Machine-learning estimates for materials that may not exist

With ML-r2SCAN with HSE06 band edges, we obtain for a vanadium-on-Sc substitution in orthorhombic lanthanum scandate (#62) (in the growth that favours it most) (remark: further charges may be stable) a formation energy with Fermi level in mid gap of 0.17 eV.

Calculations on a neutral Li vacancy in LiZnBeAlS4 (Cmm2) (Li-rich) with ML-r²SCAN yield a defect formation energy of 3.95 eV.

Calculations on cubic GaNi₁₅Y₁₆ (100) (#225) with ML-r²SCAN yield a surface energy of 1.34 J/m2.

Calculations on trigonal As₈FrIn₈Rb₇ (#156) (temperature: 300) with ML-r2SCAN+rVV10 yield a mean lattice thermal conductivity with one isotope of each element at 300 K by the Boltzmann equation in r2SCAN of 1.17 W/(m K).